Surrogate-model predictions

copper selenophosphate (010) [Pmn2_1] covered by Cu2SnTe3(101) [Imm2] was studied in ML-predicted r²SCAN+rVV10 (remark: this method failed a lab check: work of separation), where its interface separation energy equals 0.59 J/m2.
Within ML-predicted r²SCAN+rVV10, the interface between antimony(0001) and baddeleyite-structured zirconia(001) (remark: this method failed a lab check: a work of adhesion's change between two substrates) is found to have a work of interfacial separation per unit area of 0.44 J/m2.
Within ML-predicted r²SCAN+rVV10, scandium trialuminide (110) [Pm-3m] covered by TaNi2(001) [I4/mmm] is found to have an interface separation energy of 3.9 J/m2.
TcP3(100) [Pnma] covered by potassium(110) [Im-3m] was studied in ML-predicted r²SCAN+rVV10 (remark: this method failed a lab check: work of separation), where its interface separation energy equals 1.07 J/m2.
Within ML-predicted r²SCAN+rVV10, lithium hexafluorozirconate (10-11) [P-31m] covered by lithium(110) [Im-3m] (remark: this method failed a lab check: work of separation) is found to have an interface separation energy of 0.69 J/m2.
praseodymium oxytelluride (103) [I4/mmm] covered by nickel(110) [Fm-3m] was studied in ML-predicted r²SCAN+rVV10 (remark: this method failed a lab check: work of separation), where its interface separation energy equals 1.96 J/m2.
Within ML-predicted r²SCAN+rVV10, P6/mmm ZrB2(11-20) on Fm-3m Th(111) is found to have an interface separation energy of 3.61 J/m2.
Within ML-predicted r²SCAN+rVV10, scandium dodecaboride (100) [Fm-3m] covered by niobium(100) [Im-3m] is found to have an interface separation energy of 5.14 J/m2.
Ag3AsSe3(11-20) [R3c] covered by magnesium hydride (110) [P4_2/mnm] was studied in ML-predicted r²SCAN+rVV10, where its interface separation energy equals 0.62 J/m2.
Within ML-predicted r²SCAN+rVV10, Fm-3m Al(100) on Pmc21 AlInN2(010) [wurtzite (10-10)] (remark: this method failed a lab check: work of separation) is found to have an interface separation energy of 2.31 J/m2.
lanthanum(0001) [P6_3/mmc] covered by Sc3InN(100) [Pm-3m] was studied in ML-predicted r²SCAN+rVV10, where its interface separation energy equals 2.05 J/m2.
Pm-3m PrB6(111) on Pnma Ni3B(010) was studied in ML-predicted r²SCAN+rVV10, where its interface separation energy equals 3.58 J/m2.
niobium monoxide (100) [Pm-3m] covered by Y3Ge5(001) [Fdd2] was studied in ML-predicted r²SCAN+rVV10, where its interface separation energy equals 3.81 J/m2.
Within ML-predicted r²SCAN+rVV10, AlGa3N4(010) [Cm] [wurtzite (11-20)] covered by yttrium dodecaboride (100) [Fm-3m] (remark: this method failed a lab check: work of separation) is found to have an interface separation energy of 3.38 J/m2.
Within ML-predicted r²SCAN+rVV10, tin dioxide (110) [P4_2/mnm] covered by TiRe(110) [Pm-3m] (remark: this method failed a lab check: work of separation) is found to have an interface separation energy of 3.07 J/m2.
Within ML-predicted r²SCAN+rVV10, the interface between CuAu(101) and C-ended Ti3AlC(001) (remark: this method has passed no lab check, and failed one on pairs that react) is found to have a work of interfacial separation per unit area of 2.61 J/m2.